Learned estimates of DFT results for real and hypothetical materials (not simulated directly).

When Ca solute in Ru at 400 K is calculated with ML-r²SCAN, the free energy of segregation to grain boundaries is -1.2 eV. When Sb solute in Cu at 650 K is calculated with ML-r²SCAN, the free energy of segregation to grain boundaries is -0.7 eV. We ran ML-r²SCAN on Mg solute in W at 450 K and found that its free energy of segregation to grain boundaries is -0.8 eV. We ran ML-r²SCAN on Fe solute in Pt at 900 K and found that its free energy of segregation to grain boundaries is 0.1 eV. We ran ML-r²SCAN on Zr solute in Ag at 600 K and found that its free energy of segregation to grain boundaries is -0.1 eV. We ran ML-r²SCAN on Pd in Al at 850 K and found that its free energy of segregation to grain boundaries is -0.4 eV. When O solute in Ag at 400 K is calculated with ML-r²SCAN, the free energy of segregation to grain boundaries is -0.4 eV. We ran ML-r²SCAN on B solute in Mo at 400 K and found that its free energy of segregation to grain boundaries is -3.0 eV. We ran ML-r²SCAN on Se solute in Ti at 400 K and found that its free energy of segregation to grain boundaries is -0.6 eV. When B solute in Ti at 650 K is calculated with ML-r²SCAN, the free energy of segregation to grain boundaries is -0.4 eV. When Mn solute in Rh at 450 K is calculated with ML-r²SCAN, the free energy of segregation to grain boundaries is -0.1 eV. When N solute in Ta at 450 K is calculated with ML-r²SCAN, the free energy of segregation to grain boundaries is -1.3 eV.